formula; space group; case; theory; remark; result
Fe8Mg; R-3; (0001) surface; ML-r2SCAN; -; surface energy 2.09 J/m^2
As2 Ga1 Ge1 P2 Pd1 Si1; P1, triclinic; -; ML-HSE06; -; E_form -0.24 eV/atom
Ag3MnY3O8; C2; -; ML-HSE06; -; estimated energy gap 2.58 eV
Fe4Si3; Cmmm; -; ML-r2SCAN; -; electrical resistivity at 300 K 38.5 uOhm cm
Ca2Nb2O7; P21; Ca and Nb on each other's sites, charge: 0; ML-r2SCAN; -; formation energy of a close antisite pair 2.29 eV
amorphous SiO2/HfO2 with a mixed-oxide dipole layer (50% Ag, 50% Na, 10.9×10¹⁴ cations/cm²); -; -; ML-r2SCAN; "a learned potential made the glass; this method failed a lab check; the HfO2 is largely crystalline"; threshold voltage shift -1.297 V
MgIr2 on 4H-SiC(000-1); -; -; ML-r2SCAN; -; interfacial energy γ 0.91 J/m^2
Al0.9375Ga0.0625As0.8125P0.1875/InGaAs (In content 75%) heterostructure grown on GaAs(110); -; -; ML-HSE06+SOC; this method failed a lab check; conduction band step from Al0.9375Ga0.0625As0.8125P0.1875 to In0.75Ga0.25As -0.56 eV
Ir1 Pt1 Ru1 Ta1; Pmmm, orthorhombic; -; ML-r2SCAN; -; estimated energy gap 0.00 eV
Hg1 O12 Pb3 Ti4; I4mm, tetragonal; -; ML-HSE06; -; estimated energy gap 2.86 eV
(010)-oriented Ga11 Hf1 La3 Rh6 surface; Cmmm, orthorhombic; -; ML-r2SCAN; -; electron work function 3.67 eV
Ag on α-Ga2O3(0001); -; -; ML-r²SCAN with HSE06 band edges; this method failed a lab check; E_c − E_F at the interface 1.93 eV
La0.78Ti0.15Al0.07O1.575 glass; -; -; ML-r²SCAN+rVV10; a learned potential made the glass; formation energy per atom (E_form) -3.65 eV/atom
Ba2Al6O11; Pnnm; neutral O vacancy, O-rich; ML-r2SCAN; -; formation energy 6.59 eV
HfScSiOxNy glass (Hf:Sc:Si = 54:32:14, O:N = 50:50); -; -; ML-r²SCAN with HSE06's shift; "a learned potential made the glass; this method failed a lab check"; estimated E_g (Tauc) 3.44 eV
Au5 Ca1; F-43m, cubic; -; ML-r2SCAN; without LO-TO splitting; maximum zone-center phonon frequency (no LO-TO splitting) 218 cm^-1
Mn1 Mo3 Sb12; R-3, rhombohedral; -; ML-r2SCAN; -; E_form -0.04 eV/atom
Bi1 F6 Nb1 O1; P4mm, tetragonal; -; ML-r2SCAN; -; estimated energy gap 4.20 eV
a-SiO2/(Al,Te)O_x/a-HfO2 (Al:Te = 50:50 in the interlayer); -; -; ML-r2SCAN; "a learned potential made the glass; this method failed a lab check; the HfO2 is largely crystalline"; threshold voltage shift -0.374 V
ZnCdSe (Zn content 18.75%)/HgCdS (Hg content 18.75%) heterostructure grown on Zn0.5625Mg0.4375Se(001); -; -; ML-HSE06+SOC; this method failed a lab check; valence band step from Hg0.1875Cd0.8125S to Zn0.1875Cd0.8125Se 0.52 eV
Si0.76Al0.12Ca0.12O1.82 glass; -; -; ML-r²SCAN+rVV10; a learned potential made the glass; Young's modulus (Y) 69 GPa
amorphous SiO2/HfO2 with an oxide layer of 75% Th and 25% Eu; -; -; ML-r2SCAN; "a learned potential made the glass; this method failed a lab check; the HfO2 is largely crystalline"; threshold voltage shift -0.401 V
SrU2; I4/mmm; -; ML-r2SCAN; -; estimated energy gap 0.00 eV
Mg4Au2In3; P-1; -; ML-r2SCAN; -; ħω_p 6.42 eV